Surrogate-model predictions

Pbca ZnAs(010) on Fm-3m KF(100) / surrogate r²SCAN+rVV10 / W_sep: 0.2 J/m2
P3121 Se(10-10) on P-3m1 BaMg2Bi2(0001) / surrogate r²SCAN+rVV10 / W_sep: 0.7 J/m2
AuSn(0001) [P63/mmc]/ScNi2(111) [Fd-3m] interface / surrogate r²SCAN+rVV10 / W_sep: 3.1 J/m2
HfSi2(010) [Cmcm]/NbSe3(001) [P21/m] interface / surrogate r²SCAN+rVV10 / W_sep: 2 J/m2
Ag(111) [Fm-3m]/Ca3VN3(001) [Cmcm] interface / surrogate r²SCAN+rVV10 (remark: this method failed a lab check: work of separation) / W_sep: 1.5 J/m2
Rb2TeCl6(100) [Fm-3m]/GeAsSe(001) [Pnna] interface / surrogate r²SCAN+rVV10 / W_sep: 0.1 J/m2
Mo2C(010) [Pbcn]/Rb2PtC2(11-20) [P-3m1] interface / surrogate r²SCAN+rVV10 (remark: this method failed a lab check: work of separation) / W_sep: 1.6 J/m2
Pm-3m AuZn(110) on Cmcm InBr(010) / surrogate r²SCAN+rVV10 (remark: this method failed a lab check: work of separation) / W_sep: 0.7 J/m2
NaBr(110) [Fm-3m]/SrBiO3(011) [P21/c] interface / surrogate r²SCAN+rVV10 / W_sep: 0.5 J/m2
HfC(100) [Fm-3m]/YOF(0001) [R-3m] interface / surrogate r²SCAN+rVV10 (remark: this method failed a lab check: work of separation) / W_sep: 0.9 J/m2
Mo2GaC(10-12) [P63/mmc]/Pb(111) [Fm-3m] interface / surrogate r²SCAN+rVV10 / W_sep: 1.8 J/m2
Ca(111) [Fm-3m]/Dy(10-11) [P63/mmc] interface / surrogate r²SCAN+rVV10 / W_sep: 1.4 J/m2
TiSi2(001) [Cmcm]/LaS(100) [Fm-3m] interface / surrogate r²SCAN+rVV10 / W_sep: 1.4 J/m2
P6/mmm VB2(10-12) on P63/mmc Ru(10-10) / surrogate r²SCAN+rVV10 / W_sep: 4.9 J/m2
MnIr(112) [P4/mmm]/Sr3BiN(110) [Pm-3m] interface / surrogate r²SCAN+rVV10 (remark: this method failed a lab check: work of separation) / W_sep: 1.6 J/m2
YGa2(0001) [P6/mmm]/SiO2(101) [P41212] interface / surrogate r²SCAN+rVV10 (remark: this method failed a lab check: work of separation) / W_sep: 3 J/m2